Q: What does ML-r²SCAN give for Mg3Cu9Ag4Au8 in Pmma?
A: The Pugh's ductility index (B/G) is 3.54.

Q: What does ML-r²SCAN+U give for KLi$_{2}$Mg$_{2}$Mn$_{2}$VO$_{7}$ in No. 14?
A: The Pugh's ductility index (B/G) is 1.64.

Task: estimate the ML-r²SCAN+rVV10 result for Mg$_{2}$Ti(CN$_{2}$)N$_{2}$ in No. 6.
Answer: Pugh's ductility index (B/G) 2.62

Q: What does ML-r²SCAN give for La$_{2}$Pt$_{2}$Ta in No. 15?
A: The Pugh's ductility index (B/G) is 3.51.